Estimates, from a fitted model

For each compound: ML-estimated Vickers hardness [GPa]; ML-estimated thermal conductivity [W/(m K)]
Fe₂GeO, 5.5 7.3
ErVS4, 3.07 2.24
Bi₂Au, 1.76 19.0
Co3Te2, 3.25 5.8
Sr₂Zn₂CuB₄S₁₁, 3.42 1.14
Cu₀.₄₉₂Ni₀.₃₂₈V₀.₁Al₁.₀₈, 8.0 17.4
GaN₀.₉C₀.₁, 15.9 26.1
ZrGe, 8.0 16.2
GdTiIn, 2.87 7.0
Ca₃TeO₆, 6.7 3.40
Cu0.2Ni0.8, 1.63 139
GaB₆, 24.6 24.1
AgC2, 4.32 8.3
NbHfTaVIC₅ (Fm3̄m, No. 225), 13.4 11.3
Pt₀.₃Rh₀.₇, 1.01 116
SrAs₃ (Pnma, No. 62), 3.03 1.24
Ba₃Si₂P₄, 3.78 1.81
Cu₆Cd₃Sn₃Se₄S₈, 2.43 2.32
Pd₀.₉₅Au₀.₀₅, 0.89 61
Mg4Zn11Sb10, 1.55 1.72
BaZn(CO₃)₂ (R3̄, No. 148), 3.69 2.02
EuGdMg2AgSe5, 2.19 0.88
YMn₂Co₄Ge₆, 8.9 5.3
Ca0.8Eu0.2B6, 25.7 18.5